tetragonal Ba-Ag-Au compound Ba₈AgAu₅ in I-4 by ML-r2SCAN meta-GGA -> rms electron group velocity at E_F 2.27 ×10⁵ m/s
triclinic Ag2 Ba1 S1 Se3 V1 in P1 by ML-r2SCAN+rVV10 -> saturation magnetisation μ_0M_s 0.060 T
monoclinic As1 P2 Sb3 Y6 in C2/m by ML-r2SCAN+rVV10 -> elastic stiffness C11 143 GPa
monoclinic silver mercury indium sulfide (Ag₂HgIn₂S₅) in Cm, Ge-on-In substitution (GeIn), in the growth that favours it most by ML-r2SCAN with HSE06 band edges (remark: further charges may be stable) -> E_form at the VBM (q = 0) 0.57 eV
trigonal C2 Mn3 Se2 Zr1 in P3m1 by ML-r2SCAN meta-GGA -> interband part of Im ε(ω) at a photon energy of 3 eV 11.0
tetragonal thorium cobalt silicide (ThCoSi₃) in I4mm by ML-r2SCAN meta-GGA -> longitudinal sound velocity 5.72 km s⁻¹
orthorhombic Cu1 Li2 Nd1 O1 S1 Te1 in Pmmn by ML-r2SCAN+rVV10 -> VB1–VB2 splitting 0.023 eV
cubic Ce1 O7 Pr1 Pt1 Ti1 in Fd-3m by ML-HSE06 hybrid DFT (remark: 4f moments left out) -> net spin moment 0.017 μB per atom